Machine-learning estimates, not calculations

ML-HSE06 predicts that a pair made of vanadium in an interstitial position and C on the Hf site in monoclinic HfO2 (remark: shallow levels aren't counted) has a (0/+) charge transition level above the VBM of 3.59 eV.

ML-estimated HSE06 predicts that the In_Al-Ni_i pair in α-Al2O3 (space group R-3c) (remark: shallow levels aren't counted) has an energy of the +1/0 transition above the valence band top of 4.23 eV.

ML-HSE06 predicts that As on Si's site next to interstitial Cu in α-quartz SiO2 (remark: shallow levels aren't counted) has a transition level for 0/-2 relative to the VBM of 6.82 eV.

ML-estimated HSE06 gives a complex of Cd on the Si site and a Cl_i interstitial in silicon (remark: shallow levels aren't counted) a ε(+1/0) − E_V of 0.31 eV.